Estimates from a network trained on simulations for possibly hypothetical materials (not first-principles results).

[ML-DFT-r2SCAN] amorphous 83SiO₂·11.1Y₂O₃·5.8Al₂O₃ (remark: a learned potential made the glass): predicted energy gap including band tails = 4.77 eV
[ML-DD-r²SCANH with spin-orbit coupling] Y₄Al₂Se₉ (space group R3m, No. 160): predicted energy gap = 2.65 eV
[ML-r²SCAN+rVV10 with HSE06 band edges] Mg₂GeO₄(110) (Fd-3m)/RbErO₂(0001) (R-3m) stack (remark: 4f levels left out): valence band offset (Mg₂GeO₄ relative to RbErO₂) = -3.43 eV
[ML-DFT-r2SCAN] TlAs₂ (space group P2₁, No. 4), neutral As vacancy, As-rich growth conditions: defect formation energy = 1.01 eV
[ML-DFT-r2SCAN] Mg in Ir at 400 K: segregation free energy at grain boundaries (ΔF_seg) = -0.48 eV
[ML-r²SCAN+rVV10] two-layer Mg₃Si₄O₁₀(OH)₂ (remark: this method failed a lab check): interfacial work of separation = 0.247 J/m^2
[ML-r²SCAN+rVV10 with HSE06 band edges] Cr(110) on SnO(001) (litharge structure): Schottky barrier to the conduction band = -0.18 eV
[ML-DFT-r2SCAN] fcc Ta, dilute Sb dopant: enthalpy of solution from the pure element = -0.43 eV